Properties predicted by machine learning for materials that may not exist:

Q: What does ML-r2SCAN+U give for the Ba2CoB2O6(100) surface in C2/m, monoclinic?
A: The isotropic surface stress f (tensile positive) is 0.8 N/m.

Q: What does ML-r2SCAN+rVV10 give for the Zn2SSe(105) surface in I-42d, tetragonal?
A: The isotropic surface stress f (tensile positive) is 0.2 N/m.

Q: What does ML-r2SCAN meta-GGA give for the ScLaOF4(101) surface in P4_2/m, tetragonal?
A: The isotropic surface stress f (tensile positive) is 0.8 N/m.

Task: estimate the ML-r2SCAN meta-GGA result for the (101) surface plane of Ba-Al-Pd-Au compound Ba7Al3Pd2Au7 in Pnma, orthorhombic.
Answer: isotropic surface stress f (tensile positive) 0.4 N/m

Task: estimate the ML-r2SCAN meta-GGA result for the (010) surface plane of rhodium iron sulfide RhFeS in P2_1/c, monoclinic.
Answer: isotropic surface stress f (tensile positive) 1.0 N/m

Q: What does ML-r2SCAN meta-GGA give for the (110) surface of Y3TiN4 in Pm-3m?
A: The isotropic surface stress f (tensile positive) is 1.9 N/m.

Q: What does ML-r2SCAN meta-GGA give for the (10-12) surface of TbIr3B2 in P6/mmm?
A: The isotropic surface stress f (tensile positive) is 1.7 N/m.

Task: estimate the ML-r2SCAN meta-GGA result for the (21-30) surface plane of ScB2 (scandium diboride) in P6/mmm, hexagonal.
Answer: isotropic surface stress f (tensile positive) 1.7 N/m

Task: estimate the ML-r2SCAN meta-GGA result for the (100) surface plane of NiAs2 (nickel diarsenide) in Pa-3, cubic.
Answer: isotropic surface stress f (tensile positive) 0.0 N/m

Q: What does ML-r2SCAN meta-GGA give for the (10-12) surface of SbAl2 in P63/mmc?
A: The isotropic surface stress f (tensile positive) is 1.0 N/m.

Q: What does ML-r2SCAN+rVV10 give for the (0001) surface plane of thallium lutetium selenide TlLuSe2 in R-3m, rhombohedral?
A: The isotropic surface stress f (tensile positive) is 0.3 N/m.

Q: What does ML-r2SCAN+rVV10 give for the CaBaSbF(101) surface in P4/nmm, tetragonal?
A: The isotropic surface stress f (tensile positive) is 0.3 N/m.

Q: What does ML-r2SCAN meta-GGA give for the (20-1) surface of La6Lu2O in Pm?
A: The isotropic surface stress f (tensile positive) is 0.6 N/m.

Q: What does ML-r2SCAN+U give for the (001) surface plane of PdSO4 (palladous sulfate) in Cmcm, orthorhombic?
A: The isotropic surface stress f (tensile positive) is 0.1 N/m.

Task: estimate the ML-r2SCAN meta-GGA result for the (3-2-11) surface of SrMg3As2O in P-3.
Answer: isotropic surface stress f (tensile positive) 0.3 N/m

Task: estimate the ML-r2SCAN meta-GGA result for the (102) surface of Sr4Bi2Se in I-42d.
Answer: isotropic surface stress f (tensile positive) 0.1 N/m

Task: estimate the ML-r2SCAN meta-GGA result for the ZnBaGe2As4(101) surface in I-42m, tetragonal.
Answer: isotropic surface stress f (tensile positive) 0.8 N/m

Q: What does ML-r2SCAN meta-GGA give for the (001) surface plane of calcium bismuth oxide Ca2Bi2O5 in P2_1/m, monoclinic?
A: The isotropic surface stress f (tensile positive) is 0.2 N/m.

Task: estimate the ML-r2SCAN meta-GGA result for the (010) surface of Ta3Ti3Al2In5O24 in Imm2.
Answer: isotropic surface stress f (tensile positive) 1.5 N/m

Q: What does ML-r2SCAN meta-GGA give for the (1-21) surface plane of Ti-Ta-W compound Ti5Ta4W2 in P-1, triclinic?
A: The isotropic surface stress f (tensile positive) is 2.2 N/m.

Q: What does ML-r2SCAN meta-GGA give for the (210) surface of Cu3Ge in Pm-3m?
A: The isotropic surface stress f (tensile positive) is 2.6 N/m.

Task: estimate the ML-r2SCAN meta-GGA result for the (10-11) surface plane of samarium magnesium ruthenium oxide Sm2MgRuO6 in R-3, rhombohedral.
Answer: isotropic surface stress f (tensile positive) -0.3 N/m

Task: estimate the ML-r2SCAN+rVV10 result for the Bi8CoKTe4S3(122) surface in Amm2, orthorhombic.
Answer: isotropic surface stress f (tensile positive) 0.2 N/m

Q: What does ML-r2SCAN meta-GGA give for the (013) surface plane of Hf-Pt compound Hf3Pt2 in Pnma, orthorhombic?
A: The isotropic surface stress f (tensile positive) is 1.5 N/m.

Q: What does ML-r2SCAN meta-GGA give for the YSbO4(001) surface in P2_1/c, monoclinic?
A: The isotropic surface stress f (tensile positive) is 0.9 N/m.

Q: What does ML-r2SCAN meta-GGA give for the (103) surface plane of indium scandium nitride In3Sc2N6 in I4/mmm, tetragonal?
A: The isotropic surface stress f (tensile positive) is 0.8 N/m.

Q: What does ML-r2SCAN meta-GGA give for the (110) surface of Mn3Co4Ge6 in Immm?
A: The isotropic surface stress f (tensile positive) is 1.7 N/m.

Q: What does ML-r2SCAN meta-GGA give for the Al6Fe2Si3Ni5(110) surface in P4/mmm, tetragonal?
A: The isotropic surface stress f (tensile positive) is 3.1 N/m.

Q: What does ML-r2SCAN meta-GGA give for the ScZr4Mg2Se2S8(0001) surface in P6_3/mmc, hexagonal?
A: The isotropic surface stress f (tensile positive) is -0.3 N/m.

Q: What does ML-r2SCAN meta-GGA give for the (010) surface of RhPdSi2 in Cmcm?
A: The isotropic surface stress f (tensile positive) is 0.6 N/m.

Q: What does ML-r2SCAN meta-GGA give for the (10-11) surface plane of Ca-Mg-Co-Sn compound CaMg13CoSn2 in P6_222, hexagonal?
A: The isotropic surface stress f (tensile positive) is 0.7 N/m.

Q: What does ML-r2SCAN meta-GGA give for the (120) surface plane of ruthenium carbide Ru2C in Pnnm, orthorhombic?
A: The isotropic surface stress f (tensile positive) is 2.9 N/m.